Within ML-DFT-HSE06, C₁₄Li₁₅NO [P1̄, #2] is found to have a predicted E_g of 2.34 eV.

Within ML-DFT-HSE06, Mn3N2 [C2/m] is found to have a predicted E_g of 0.05 eV.

CsRuOCl₅ [P1, #1] was studied in ML-DFT-HSE06, where its predicted E_g equals 1.94 eV.

NdTeSe2 [Cmcm] was studied in ML-DFT-HSE06 (remark: 4f levels left out), where its predicted E_g equals 0.00 eV.

Within ML-DFT-HSE06, Mn₃(SeO₃)₄ [P1̄, #2] is found to have a predicted E_g of 1.89 eV.

Within ML-DFT-HSE06, Ca4ZnSe5 [Immm] is found to have a predicted E_g of 2.38 eV.

Within ML-DFT-HSE06, SnSiS₃ [P2₁/c, #14] is found to have a predicted E_g of 2.51 eV.

V₂TeSe₃ [P6̄m2, #187] was studied in ML-DFT-HSE06, where its predicted E_g equals 0.00 eV.

Within ML-DFT-HSE06, CdIBr [Cccm, #66] is found to have a predicted E_g of 3.28 eV.

Within ML-DFT-HSE06, C₄H₈BF₄As₅ [P1̄, #2] is found to have a predicted E_g of 3.15 eV.

BaTcN3 [C2/c] was studied in ML-G0W0 with spin-orbit coupling, where its predicted E_g equals 2.78 eV.

barium zinc phosphide (BaZn₂P₂) [P3₁, #144] was studied in an ML model of an optimally tuned hybrid with spin-orbit coupling, where its predicted E_g equals 1.23 eV.

AgV6S15 [P-1] was studied in ML-DFT-HSE06, where its predicted E_g equals 0.03 eV.

Within ML-DFT-HSE06, strontium tin gallium selenide (SrSnGa₂Se₆) [P1, #1] is found to have a predicted E_g of 2.55 eV.

Within ML-DFT-HSE06, K2(NO3)(N3) [Amm2] is found to have a predicted E_g of 3.34 eV.

Hf₆Ac₂O₁₀NF [P2/m, #10] was studied in ML-DFT-HSE06, where its predicted E_g equals 0.00 eV.

Within ML-GW (G0W0@r2SCAN), Ba₃Al₃NbSi₂O₁₄ [P321, #150] is found to have a predicted E_g of 6.61 eV.

Zr₇B₈N₃ [R3̄m, #166] was studied in ML-DFT-HSE06, where its predicted E_g equals 0.00 eV.

Within ML-DFT-HSE06, bismuth iridium oxide (Bi₂IrO₅) [C2/m, #12] is found to have a predicted E_g of 0.14 eV.

Pt₃SiO₈ [P3₂21, #154] was studied in ML-DFT-HSE06, where its predicted E_g equals 2.70 eV.

Within ML-DFT-HSE06, V₄Cr₂CdTe₄Se₉ [R3̄m, #166] is found to have a predicted E_g of 0.00 eV.

Ba4Sr(O2)5 [I4/m] was studied in ML-DFT-HSE06, where its predicted E_g equals 4.11 eV.

Within ML-DFT-HSE06, Mg2GeAs3 [Cc] is found to have a predicted E_g of 0.14 eV.

Na2Li8U11Te2O44 [P-1] was studied in ML-DFT-HSE06, where its predicted E_g equals 3.39 eV.